Learned estimates of DFT results for known or invented materials.

Nb₃Ga on InGaAs₂(001) by ML-r²SCAN with HSE06 band edges (remark: this method failed a lab check) -> φBn -0.1 eV
Ni3Al on β-Ga2O3(-201) by ML-r²SCAN with HSE06 band edges (remark: this method failed a lab check) -> φBn 0.0 eV
TaIr₃ on 3C-SiC(001) by ML-r²SCAN with HSE06 band edges (remark: this method failed a lab check) -> φBn 0.7 eV
NbN on Ge(111) by ML-r²SCAN with HSE06 band edges (remark: this method failed a lab check) -> φBn 0.7 eV
HfW₂ on Si(110) by ML-r²SCAN with HSE06 band edges (remark: this method failed a lab check) -> φBn 0.4 eV
NiB on ZnO(101̄0) by ML-r²SCAN with HSE06 band edges (remark: this method failed a lab check) -> φBn -0.1 eV
AuGa on 6H-SiC(0001̄) by ML-r²SCAN with HSE06 band edges (remark: this method failed a lab check) -> φBn 2.1 eV
Nb₃Sn on Si(110) by ML-r²SCAN with HSE06 band edges (remark: this method failed a lab check) -> φBn 0.3 eV
Dy on SiGe(001) by ML-r²SCAN with HSE06 band edges (remark: this method failed a lab check; 4f levels left out) -> φBn 0.2 eV
CoGa on Ga₂AsSb(001) by ML-r²SCAN with HSE06 band edges (remark: this method failed a lab check) -> φBn 0.2 eV
ZrGa on InAlP₂(001) by ML-r²SCAN with HSE06 band edges (remark: this method failed a lab check) -> φBn 1.0 eV
Ti₃Pt₅ on GaN(0001) by ML-r²SCAN with HSE06 band edges (remark: this method failed a lab check) -> φBn 0.7 eV
RuZn₃ on Si(001) by ML-r²SCAN with HSE06 band edges (remark: this method failed a lab check) -> φBn 0.5 eV
CuS₂ on ZnO(101̄0) by ML-r²SCAN with HSE06 band edges (remark: this method failed a lab check) -> φBn 0.6 eV
PdBi₂ on GaN(0001̄) by ML-r²SCAN with HSE06 band edges (remark: this method failed a lab check) -> φBn 1.9 eV
PtGe₂ on Ge(111) by ML-r²SCAN with HSE06 band edges (remark: this method failed a lab check) -> φBn 0.7 eV